# Output of a DFT surrogate for materials that may not exist

Sr2CaTi12SiN4 [P4/mmm] | ML-r²SCAN+rVV10 | small-sphere absorption in water over the 400–700 nm range: 18.3 μm²/μm³
La2Cu3AuAl4 [P-4m2] | ML-r2SCAN | small-sphere absorption in water over the 400–700 nm range: 22.9 μm²/μm³
SiSnPRh3 [Pna2_1] | ML-r2SCAN | small-sphere absorption in water over the 400–700 nm range: 11.3 μm²/μm³
MoCrC [Pmmn] | ML-r2SCAN | small-sphere absorption in water over the 400–700 nm range: 10.9 μm²/μm³
SiZr3Se6 [C2/m] | ML-r2SCAN | small-sphere absorption in water over the 400–700 nm range: 14.7 μm²/μm³
Si5Ga [P-62m] | ML-r2SCAN | small-sphere absorption in water over the 400–700 nm range: 5.24 μm²/μm³
Hf2Al [I4/mcm] | ML-r2SCAN | small-sphere absorption in water over the 400–700 nm range: 15.2 μm²/μm³
LaRhGe [I4_1md] | ML-r²SCAN+rVV10 | small-sphere absorption in water over the 400–700 nm range: 17.5 μm²/μm³
Mg4Pt3 [R-3m] | ML-r2SCAN | small-sphere absorption in water over the 400–700 nm range: 19.5 μm²/μm³
SmCoGa3 [I4mm] | ML-r2SCAN | small-sphere absorption in water over the 400–700 nm range: 14.1 μm²/μm³
Nb2CrPt9 [P4/mmm] | ML-r2SCAN | small-sphere absorption in water over the 400–700 nm range: 7.37 μm²/μm³
Ba8Cu3Sb2Pt3Rh [R-3m] | ML-r²SCAN+rVV10 | small-sphere absorption in water over the 400–700 nm range: 16.4 μm²/μm³